ML-DFT (r2SCAN) predicts that a (110)-oriented AcCuBi2 surface in I4/mmm has a work function of 3.8 eV.
ML-DFT (r2SCAN) predicts that YAg2(SeO4)4 in Pm has a hole mass of 5 m_e.
ML-hybrid DFT (HSE06) predicts that RbTlPAuF10 in R3c has an electronic permittivity of 2.2.
ML-r2SCAN+rVV10 gives amorphous In70Cu17Y13 oxide (remark: a learned potential made the glass) a density of 6.5 g/cm³.
ML-r2SCAN+U predicts that RbTl2AlF6 in Fm-3m (at 300 K) has an isotopically pure lattice thermal conductivity of 0.7 W/(m K).
ML-r2SCAN with HSE06 band edges gives the InAlAs2(110)/rhodium dioxide interface (remark: this method failed a lab check) an electron barrier of 1.1 eV.
ML-r2SCAN+rVV10 with HSE06 band edges predicts that a copper aluminum diselenide (101)/NdPdBi(110) heterostructure (remark: 4f levels left out) has a valence offset (film less substrate) of -1.5 eV.
ML-hybrid DFT (HSE06) gives Ni2O(PO4) in Pnma a predicted band gap of 0.6 eV.
ML-r2SCAN+rVV10 with HSE06 band edges gives a Ba4Sb2O(001)/antimony telluride (0001) heterostructure a valence offset (film less substrate) of 0.5 eV.
an ML model of a dielectric-dependent hybrid with spin–orbit coupling gives the β-Al0.75In0.5Ga0.75O3–β-(In0.125Ga0.875)2O3 heterointerface, (−201) orientation, at the in-plane lattice constant of β-Al0.75Ga1.25O3 (remark: this method failed a lab check) an electron barrier from the first layer into the second of -0.2 eV.
an ML model of a dielectric-dependent hybrid with spin–orbit coupling gives the lead zirconate–Ba0.5Sr0.5Zr0.5Ge0.5O3 heterointerface, (001) orientation, at the in-plane lattice constant of SrGeO3 (remark: this method failed a lab check) a hole barrier from the first layer into the second of 1.4 eV.
ML-DFT (r2SCAN) predicts that V4Co9Ni3W6Se2S8 in P-4m2 has a plasma frequency of 1.8 eV.
ML-DFT (r2SCAN) gives the InGaP2(001)/zirconium interface an interface energy of -2.3 J/m².
ML-DFT (r2SCAN) gives RaYb2ZnB2O8 in P31m a static dielectric constant of 14.
ML-r2SCAN+rVV10 predicts that a-TiSnSbSe (atomic ratio Ti:Sn:Sb:Se = 29:9:6:56) (remark: a learned potential made the glass) has a formation energy of -0.8 eV/atom.
ML-hybrid DFT (HSE06) gives La on the Se site in AgLaSe2 in I-42d (remark: further charges may be stable) a transition level above valence band (0/-1) of 1.7 eV.
ML-r2SCAN+rVV10 with HSE06 band edges gives a magnesium ditelluride (110)/Ca4P2O(001) heterostructure, coincidence cell 2 a valence offset (film less substrate) of -0.1 eV.
ML-DFT (r2SCAN) gives CaYAl3O7 in P21 a mean electron effective mass of 0.5 m_e.
ML-r2SCAN+rVV10 predicts that a film of niobium monoxide (100) on bcc tungsten(110) (remark: this method failed a lab check) has a work of separation of 4.7 J/m².
ML-DFT (r2SCAN) predicts that a neutral Sb monovacancy in antimony(III) oxide in P-4n2 (Sb-rich chemical potentials) has a formation energy of 4.4 eV.
ML-DFT (r2SCAN) gives a-Si–Al–O–N (28.2 at.% Si, 10.4 at.% Al, 39.9 at.% O and 21.5 at.% N) (remark: a learned potential made the glass) a predicted gap with tail states of 3.7 eV.
ML-DFT (r2SCAN) gives the SiTa/amorphous hafnium oxide interface (remark: a learned potential made the glass; this method failed a lab check) an effective work function of 3.9 eV.
ML-DFT (r2SCAN) predicts that a (110)-oriented Mg7Ga2Al2 surface in C2/m has a surface energy of 0.7 J/m2.
ML-r2SCAN+D4 predicts that ZnAs2Br2 in R-3m has a formation energy of -0.6 eV/atom.
ML-hybrid DFT (HSE06) gives a (102)-oriented La6Fe2TeO15 surface in I-42m (from the bulk band edges) an ionization energy of 6.0 eV.
ML-DFT (r2SCAN) gives a solid solution of bromine in copper at a temperature of 650 K a free energy of segregation to grain boundaries of -1.1 eV.
ML-DFT (r2SCAN) gives Li2Ca9(P4O13)2(P2O7)2 in P-1 a mean electron effective mass of 0.6 m_e.
ML-r2SCAN+rVV10 gives the zirconium silicon selenide/ML MoSSe (Se side down) junction a unrelaxed work of separation of 0.3 J/m².
an ML model of the study of adsorption in HSE06 (starting from r2SCAN's structures) gives the (10-10) surface of HgCd3 in P63/mmc an adsorption energy of H2O by HSE06 of -0.2 eV.
ML-r2SCAN+rVV10 with HSE06 band edges predicts that cesium lead chloride (100) with a trititanium aluminide (0001) overlayer (remark: this method failed a lab check) has an electron barrier of 0.7 eV.
ML-DFT (r2SCAN) gives a stack with a mixed oxide of thorium (75%) and scandium (25%) between amorphous SiO2 and amorphous HfO2 (remark: a learned potential made the glass; this method failed a lab check; the HfO2 is largely crystalline) a threshold shift of -0.34 V.
ML-HSE06 with spin–orbit coupling predicts that the In0.5625Ga0.4375As0.3125P0.6875–InAlP (In content 75%) heterointerface, (001) orientation, at the in-plane lattice constant of InP (remark: this method failed a lab check) has an electron barrier from the first layer into the second of 0.3 eV.